According to ML-DFT (r2SCAN), Li3Ga3Ge2Si (space group P-4m2, tetragonal) has a G of 53 GPa.